Estimated by a model fitted to DFT

ML-HSE06 gives S on Si's site next to interstitial Fe in 4H-SiC (space group P63mc) (remark: shallow levels aren't counted) a transition level above valence band (+2/+1) of 1.62 eV.